ML-r2SCAN gives tetragonal AcOF [P4/nmm] a gap slope with pressure of 32 meV/GPa.

ML-r2SCAN+rVV10 gives the tetragonal NdOBr(001)/trigonal Ge2Sb2Te5(0001) interface an interface dipole of 0.0 eV.

ML-r2SCAN gives tetragonal ScRuAs [I41md] a sunlight absorbed by an opaque piece of 49 %.

ML-r2SCAN with spin–orbit coupling predicts that triclinic Rb7NpGe7Br24 [P-1] has a conduction spin splitting coefficient α of 0.000 eV Å.

ML-r2SCAN gives cubic MgPtCuIr [F-43m] a reflectance (633 nm) of 63 %.

ML-r2SCAN gives InCu6Si2 [P4/mmm] a colour CIELAB (L*) of 82.

ML-r2SCAN shifted to the HSE06 gap predicts that Ca2Al2H2PtO8 [R-3] has an estimated onset above band gap of 0.16 eV.

ML-r2SCAN gives tetragonal Mg3In2O6 [P42/mmc] a Poisson ratio of 0.33.